1. (100) monoclinic As1 Ru1 Se1 surface (No. 14), from the bulk band edges: ML-DFT-r2SCAN E<sub>vac</sub> − E<sub>VBM</sub> 5.40 eV
2. monoclinic Np2 O8 Te1 (No. 14): ML-DFT-HSE06 formation enthalpy -2.29 eV atom⁻¹
3. MgSe/In0.9375Al0.0625As on InAs(001): ML-HSE06 + SOC (remark: this method failed a lab check) VBO (MgSe − In<sub>0.9375</sub>Al<sub>0.0625</sub>As) -1.65 eV
4. tetragonal O6 Sr3 Tl1 Y1 (No. 139): ML-DFT-r2SCAN low-frequency dielectric constant 23.2
5. (001) tetragonal Au2 Bi2 Np1 surface (No. 139): ML-r2SCAN+rVV10 surface energy per unit area 0.73 J/m²
6. 1L-MoSi<sub>2</sub>N<sub>4</sub> on a Ni(111) electrode: ML-r2SCAN+rVV10 with HSE06 band edges (remark: this method failed a lab check) Schottky barrier Φ<sub>n</sub> 0.23 eV
7. TiN(100) (Fm-3m)/CdCl<sub>2</sub>(0001) (R-3m) Schottky contact: ML-r2SCAN+rVV10 with HSE06 band edges (remark: this method failed a lab check) Schottky barrier Φ<sub>n</sub> -0.01 eV
8. HgSe (P3221), Po on Se's site: ML-DFT-HSE06 (remark: further charges may be stable) ε(0/+1) − E<sub>v</sub> 0.25 eV
9. cubic Cd3 Te4 Zn1 (No. 215), Ir substituting for Zn: ML-DD-RSH-CAM (remark: further charges may be stable) ε(-1/0) − E<sub>v</sub> 1.79 eV
10. monoclinic As1 Cs1 Se3 (No. 4): ML-evGW0 estimated band gap 2.61 eV
11. Hg2WO5 (P1): ML-r2SCAN+rVV10 K<sub>0</sub> 40.8 GPa
12. orthorhombic Ni1 Pd2 (No. 63): ML-DFT-r2SCAN K<sub>0</sub> 181 GPa
13. junction between AlGaN (Al fraction 0.4375) and ZnO, coherently strained to (10−10)-oriented GaN: ML-HSE06 + SOC (remark: this method failed a lab check) CBO (ZnO − Al<sub>0.4375</sub>Ga<sub>0.5625</sub>N) -0.81 eV
14. MgBr<sub>2</sub>(0001) (P-3m1) covered by ThCu<sub>2</sub>P<sub>2</sub>(0001) (P-3m1): ML-r2SCAN+rVV10 (remark: this method failed a lab check) ideal work of separation 0.30 J/m²
15. monoclinic Ca1 Cu4 Pa2 Zr1 (No. 10): ML-DFT-r2SCAN K<sub>0</sub> 87 GPa
16. (02-21) rhombohedral Au1 S6 Ti3 surface (No. 148): ML-DFT-r2SCAN WF 5.27 eV
17. amorphous As44B9Se47: an ML model of a learned potential ρ 4.13 g/cm3
18. InF<sub>3</sub>(0001) (R-3c)/SnSb<sub>2</sub>Te<sub>4</sub>(0001) (R-3m) heterojunction: ML-r2SCAN+rVV10 with HSE06 band edges VBO (InF<sub>3</sub> − SnSb<sub>2</sub>Te<sub>4</sub>) -5.44 eV
19. β-Ga<sub>2</sub>O<sub>3</sub>(001)/TaGe<sub>2</sub> interface: ML-DFT-r2SCAN interface energy per unit area 1.39 J/m²
20. amorphous La35S42Te23: ML-r2SCAN+rVV10 (remark: a learned potential made the glass) Young's modulus 42.6 GPa
21. orthorhombic Ni1 O5 Ra1 Tb2 (No. 71): ML-DFT-HSE06 electronic dielectric constant 4.16
22. triclinic C<sub>16</sub>H<sub>15</sub>NO (No. 1): ML-r2SCAN+rVV10 formation enthalpy -0.06 eV atom⁻¹
23. (20-1) monoclinic K2 O6 Pt2 Zn1 surface (No. 12), from the bulk band edges: ML-DFT-r2SCAN E<sub>vac</sub> − E<sub>VBM</sub> 4.35 eV
24. orthorhombic In1 K1 O6 Te2 (No. 62): ML-DFT-r2SCAN ε<sub>∞</sub> (r2SCAN) 3.61
25. monoclinic Ca2 Eu1 Nb1 O6 (No. 15): ML-DFT-r2SCAN K<sub>0</sub> 129 GPa
26. trigonal K8 Li1 Te1 (No. 164): ML-r2SCAN+D4 K<sub>0</sub> 8.0 GPa
27. Hf3SnO8 (P2), C on O's site: ML-r2SCAN with HSE06 band edges (remark: further charges may be stable) ε(-1/0) − E<sub>v</sub> 3.49 eV
28. triclinic Al2 As5 Cu1 Si1 Sn1 (No. 1), Te substituting for As: ML-DFT-HSE06 (remark: further charges may be stable) ε(0/+1) − E<sub>v</sub> 1.22 eV
29. La<sub>2</sub>O<sub>2</sub>Te(101) (I4/mmm) covered by AgInS<sub>2</sub>(110) (I-42d): ML-r2SCAN+rVV10 (remark: this method failed a lab check) ideal work of separation 0.80 J/m²
30. InP(100) (F-43m)/LaOF(101) (P4/nmm) heterojunction: ML-r2SCAN+rVV10 with HSE06 band edges VBO (InP − LaOF) 2.62 eV
31. Ga7Ni18Rh (Cm): ML-DFT-r2SCAN plasma frequency 2.96 eV
32. W(110)/zircon-type YVO<sub>4</sub>(100): ML-r2SCAN+rVV10 (remark: this method failed a lab check) ideal work of separation 1.44 J/m²